Estimated by a model fitted to DFT

We ran estimated r2SCAN+rVV10 on the Re (0001)/BaO (110) interface (remark: this method failed a lab check: a work of adhesion's change between two substrates) and found that its interfacial cleavage energy is 1.36 J m-2.
We ran estimated r2SCAN+rVV10 on P4/nmm HfSiS(001) on I41/a ZrGeO4(001) (remark: this method failed a lab check: work of separation) and found that its work of separation (WoS) is 1.43 J m-2.
When P4/nmm SnO(001) on R-3m NaHoS2(10-11) is calculated with estimated r2SCAN+rVV10, the work of separation (WoS) is 0.3 J m-2.
When Ta (110) (Im-3m) covered by Os (10-11) (P63/mmc) is calculated with estimated r2SCAN+rVV10, the work of separation (WoS) is 6.84 J m-2.
We ran estimated r2SCAN+rVV10 on Nb4AlC3 (0001) (P63/mmc) covered by HfW2 (111) (Fd-3m) and found that its work of separation (WoS) is 6.09 J m-2.
We ran estimated r2SCAN+rVV10 on Bi2Se3 (0001) (R-3m) covered by LaSe (100) (Fm-3m) (remark: this method failed a lab check: work of separation) and found that its work of separation (WoS) is 0.94 J m-2.
We ran estimated r2SCAN+rVV10 on Pm-3n V3Sb(110) on I4/mmm VNi3(112) and found that its work of separation (WoS) is 4.86 J m-2.
When IrSi (101) (Pnma) covered by Ti3B4 (001) (Immm) is calculated with estimated r2SCAN+rVV10, the work of separation (WoS) is 3.85 J m-2.
When ZnTe (110) (F-43m) covered by ZnS (110) (F-43m) is calculated with estimated r2SCAN+rVV10, the work of separation (WoS) is 0.2 J m-2.
When Sr3V2O8 (01-15) (R-3m) covered by Bi2GeO5 (100) (Cmc21) is calculated with estimated r2SCAN+rVV10, the work of separation (WoS) is 1.16 J m-2.
We ran estimated r2SCAN+rVV10 on ZnSiN2 (100) (Pna21) covered by RbYS2 (10-11) (R-3m) and found that its work of separation (WoS) is 0.58 J m-2.
When Pm-3m YbIn(110) on Cmcm InVO4(011) is calculated with estimated r2SCAN+rVV10 (remark: this method failed a lab check: work of separation), the work of separation (WoS) is 2.16 J m-2.